ML-r²SCAN gives LaBiO3 in R-3 (remark: without LO-TO splitting) a top optical phonon of 559 cm-1. ML-r²SCAN predicts that LaYFeNiGe2 in P1 (remark: without LO-TO splitting) has a top optical phonon of 254 cm-1. ML-r2SCAN+rVV10 gives MgZnCd2S4 in I-42m (remark: without LO-TO splitting) a top optical phonon of 349 cm-1. ML-r²SCAN gives tetragonal ZnMnIn4S8 in P-4, #81 (remark: without LO-TO splitting) a top optical phonon of 340 cm-1. ML-r²SCAN gives La2O2Se in P-3m1 (remark: without LO-TO splitting) a top optical phonon of 390 cm-1. ML-r2SCAN+rVV10 gives tetragonal Cs3LaBr6 in P42/m, #84 (remark: without LO-TO splitting) a top optical phonon of 171 cm-1. ML-PBEsol+U predicts that triclinic CuCaF5 in P-1, #2 (remark: without LO-TO splitting) has a top optical phonon of 605 cm-1. ML-r2SCAN+rVV10 gives MgCd4Se5 in I-4 (remark: without LO-TO splitting) a top optical phonon of 281 cm-1. ML-r2SCAN+rVV10 predicts that Be2BrCl3 in Cm (remark: without LO-TO splitting) has a top optical phonon of 682 cm-1. ML-r2SCAN+rVV10 predicts that tetragonal BaB2Se4 in I4/m, #87 (remark: without LO-TO splitting) has a top optical phonon of 714 cm-1. ML-r2SCAN+rVV10 gives orthorhombic BaAgLuTe3 in Cmcm, #63 (remark: without LO-TO splitting) a top optical phonon of 148 cm-1. ML-r²SCAN gives tetragonal SrLa2Ta2N6 in I4/mmm, #139 (remark: without LO-TO splitting) a top optical phonon of 809 cm-1. ML-r2SCANh predicts that rhombohedral NaTlS2 in R-3m, #166 (remark: without LO-TO splitting) has a top optical phonon of 267 cm-1. ML-r2SCAN+rVV10 gives triclinic MgZnSe2 in P-1, #2 (remark: without LO-TO splitting) a top optical phonon of 313 cm-1. ML-r²SCAN gives monoclinic Ca3V2O6(OH)2·2H2O in Cc, #9 (remark: without LO-TO splitting) a top optical phonon of 3677 cm-1. ML-r2SCAN+rVV10 gives orthorhombic Ba5SeTe4 in Immm, #71 (remark: without LO-TO splitting) a top optical phonon of 133 cm-1. ML-r2SCAN+U gives cubic Fe2Sc2O7 in Fd-3m, #227 (remark: without LO-TO splitting) a top optical phonon of 674 cm-1. ML-r²SCAN gives trigonal BaRu6O12 in P-3, #147 (remark: without LO-TO splitting) a top optical phonon of 690 cm-1. ML-r2SCAN+U predicts that Tutton salt K2Co(SeO4)2·6H2O (remark: without LO-TO splitting) has a top optical phonon of 3590 cm-1. ML-r2SCAN+rVV10 predicts that Ni(PF6)2 in P-1 (remark: without LO-TO splitting) has a top optical phonon of 947 cm-1. ML-r2SCAN+U gives trigonal Ca2CoWO6 in P-3m1, #164 (remark: without LO-TO splitting) a top optical phonon of 849 cm-1. ML-r²SCAN predicts that Lu2Sc4TaIn2O15 in P1 (remark: without LO-TO splitting) has a top optical phonon of 725 cm-1. ML-r²SCAN gives tetragonal Sr3Ta2O8 in I41/a, #88 (remark: without LO-TO splitting) a top optical phonon of 841 cm-1. ML-r²SCAN predicts that rhombohedral Be3GaAlSe6 in R3, #146 (remark: without LO-TO splitting) has a top optical phonon of 529 cm-1.